Surrogate-model predictions

We ran ML-r²SCAN+rVV10 on a hexagonal ZnO (10-10)/zircon-type YVO4 (110) stack and found that its ideal work of separation (W_sep) is 1.03 J/m².